Machine-learning estimates, not calculations

Crystal; Symmetry; Case; Theory; Remark; Donor level (0/+) above Ev [eV]
diamond cubic Si; Fd-3m, #227; vanadium interstitial defect next to a nitrogen interstitial defect; ML-estimated HSE06; shallow levels aren't counted; 0.7